Estimated by a model fitted to DFT

1. AlN, complex of sodium substituting for aluminum and beryllium substituting for aluminum: ML-DFT-HSE06 (remark: shallow levels aren't counted) (−2/−3) thermodynamic transition level below the conduction band edge 2.87 eV
2. monoclinic ZrO₂ in P2₁/c, monoclinic, diffusion of interstitial gold, q = +1: estimated DFT-HSE06 migration barrier 2.43 eV
3. ceria (CeO2) in Fm-3m, B on Ce's site next to Mo on Ce's site: estimated DFT-HSE06 binding energy E_b for (B_Ce–Mo_Ce)⁺² formed from B_Ce⁰ + Mo_Ce⁺² (positive if bound) 0.64 eV
4. rutile GeO₂ in P4₂/mnm, tetragonal, diffusion of interstitial tungsten, q = +2: estimated DFT-HSE06 migration barrier 2.07 eV
5. Ge, complex of yttrium on a lattice site and nitrogen on a lattice site: estimated DFT-HSE06 binding energy E_b for neutral pair from neutral constituents (positive if bound) 2.1 eV
6. GaN, complex of hafnium substituting for gallium and fluorine substituting for nitrogen: estimated DFT-HSE06 binding energy E_b for (F_N–Hf_Ga)⁺¹ formed from F_N⁰ + Hf_Ga⁺¹ (positive if bound) 0.52 eV
7. HfZrO4 in Pc, Be on Zr's site next to Cd on Hf's site, an ordered alloy: ML-estimated DFT-HSE06 binding energy E_b for neutral pair from neutral constituents (positive if bound) 1.55 eV
8. zinc-blende ZnSe in F-43m, B on Zn's site next to Sn on Zn's site: ML-estimated DFT-HSE06 (remark: shallow levels aren't counted) (+3/+1) thermodynamic transition level above the valence band edge 1.17 eV
9. InP in F-43m, I migration by the interstitial mechanism, zinc-blende, charge +1: estimated DFT-HSE06 migration barrier 1.12 eV
10. GaAs, complex of chromium at an interstitial site and tellurium substituting for arsenic: ML-DFT-HSE06 (remark: shallow levels aren't counted) (+2/+1) thermodynamic transition level above the valence band edge 0.57 eV
11. α-quartz SiO2 in P3221, interstitial K next to interstitial Li: surrogate DFT-HSE06 binding energy E_b for (Kᵢ–Liᵢ)⁰ formed from Kᵢ⁻¹ + Liᵢ⁺¹ (positive if bound) 2.09 eV
12. 4H-SiC in P6₃mc, hexagonal, complex of zinc substituting for carbon and a carbon antisite on the silicon site: ML-predicted DFT-HSE06 (remark: shallow levels aren't counted) (+1/0) thermodynamic transition level below the conduction band edge 2.32 eV
13. beta-Ga₂O₃, complex of germanium substituting for gallium and carbon substituting for oxygen: estimated DFT-HSE06 binding energy E_b for (C_O–Ge_Ga)⁺⁵ formed from C_O⁺⁴ + Ge_Ga⁺¹ (positive if bound) -1.06 eV
14. rutile TiO₂, complex of nitrogen substituting for oxygen and gallium substituting for oxygen: ML-estimated DFT-HSE06 binding energy E_b for (Ga_O–N_O)⁺⁸ formed from Ga_O⁺⁵ + N_O⁺³ (positive if bound) 0.08 eV
15. beta-Si3N4 in P63/m, Ge on Si's site next to In on Si's site: ML-predicted DFT-HSE06 binding energy E_b for Fermi energy at mid-gap (positive if bound) -0.09 eV
16. cubic CaF₂, complex of titanium substituting for calcium and arsenic substituting for fluorine: ML-predicted DFT-HSE06 binding energy E_b for (As_F–Ti_Ca)⁰ formed from As_F⁻¹ + Ti_Ca⁺¹ (positive if bound) 2.97 eV